Predictions of a model fitted to DFT for known or invented materials (not calculations)

[ML-DFT-r2SCAN] Al4PtGe5 in P-1: bulk modulus = 85 GPa